Values estimated by a neural network for materials that may not exist (not first-principles results):

[ML-r2SCAN] U₄Co₇B₆ (Im3̄m): 400–700 nm absorption cross section per volume of a sphere in water in the small-particle limit = 10.3 μm²/μm³
[ML-r²SCAN+rVV10] Y3AlSb4 (R3m): 400–700 nm absorption cross section per volume of a sphere in water in the small-particle limit = 11.2 μm²/μm³
[ML-r2SCAN] Pt₃Al (Pmmm): 400–700 nm absorption cross section per volume of a sphere in water in the small-particle limit = 11.0 μm²/μm³
[ML-r2SCAN] ScPd₂Ir (Cmcm): 400–700 nm absorption cross section per volume of a sphere in water in the small-particle limit = 11.2 μm²/μm³
[ML-r2SCAN] MoCrMnGa (F4̄3m): 400–700 nm absorption cross section per volume of a sphere in water in the small-particle limit = 8.56 μm²/μm³
[ML-r2SCAN] MgCrPtSn (Pmmm): 400–700 nm absorption cross section per volume of a sphere in water in the small-particle limit = 14.6 μm²/μm³
[ML-r2SCAN] Ti₂Pt₉Ta (P4/mmm): 400–700 nm absorption cross section per volume of a sphere in water in the small-particle limit = 6.61 μm²/μm³
[ML-r2SCAN] Y₄RhIr₂ (R3̄m): 400–700 nm absorption cross section per volume of a sphere in water in the small-particle limit = 20.4 μm²/μm³
[ML-r2SCAN] SrAg₆Ge₂ (P4/mmm): 400–700 nm absorption cross section per volume of a sphere in water in the small-particle limit = 22.7 μm²/μm³
[ML-r2SCAN] La₃In₄Ga₃Cu₆ (Pmc2₁): 400–700 nm absorption cross section per volume of a sphere in water in the small-particle limit = 15.6 μm²/μm³
[ML-r2SCAN] SmOs₂N₂ (Fddd): 400–700 nm absorption cross section per volume of a sphere in water in the small-particle limit = 13.4 μm²/μm³
[ML-r²SCAN+rVV10] La₈Ir₃PTe₄ (R3̄m): 400–700 nm absorption cross section per volume of a sphere in water in the small-particle limit = 7.08 μm²/μm³
[ML-r2SCAN] BaCa₃Cu₈Sn₅ (P6₃/mmc): 400–700 nm absorption cross section per volume of a sphere in water in the small-particle limit = 17.3 μm²/μm³
[ML-r2SCAN] Mg₂ZrPt₃ (Cmmm): 400–700 nm absorption cross section per volume of a sphere in water in the small-particle limit = 19.5 μm²/μm³
[ML-r²SCAN+rVV10] Ca₃Al₂NiB (P4̄m2): 400–700 nm absorption cross section per volume of a sphere in water in the small-particle limit = 25.8 μm²/μm³
[ML-r²SCAN+rVV10] La4ThSbTe6O (P-6): 400–700 nm absorption cross section per volume of a sphere in water in the small-particle limit = 7.11 μm²/μm³
[ML-r2SCAN] Sc₂RhRu (Fm3̄m): 400–700 nm absorption cross section per volume of a sphere in water in the small-particle limit = 18.5 μm²/μm³
[ML-r²SCAN+rVV10] Ba₁₄Ga₄N₅ (R3̄m): 400–700 nm absorption cross section per volume of a sphere in water in the small-particle limit = 18.8 μm²/μm³
[ML-r2SCAN] Cr₃In₉Ni₄Ir₂ (Pm): 400–700 nm absorption cross section per volume of a sphere in water in the small-particle limit = 15.5 μm²/μm³
[ML-r2SCAN] Au3Pd4Ge2 (C2/m): 400–700 nm absorption cross section per volume of a sphere in water in the small-particle limit = 20.4 μm²/μm³
[ML-r2SCAN] Ni₂Rh (Immm): 400–700 nm absorption cross section per volume of a sphere in water in the small-particle limit = 10.5 μm²/μm³
[ML-r2SCAN] Mn₁₆Sn₂Ge₃Sb (P1): 400–700 nm absorption cross section per volume of a sphere in water in the small-particle limit = 14.9 μm²/μm³
[ML-r2SCAN] HfVMo (Imma): 400–700 nm absorption cross section per volume of a sphere in water in the small-particle limit = 9.7 μm²/μm³
[ML-r2SCAN] ZnSc₈Se₄ (I4/m): 400–700 nm absorption cross section per volume of a sphere in water in the small-particle limit = 23.1 μm²/μm³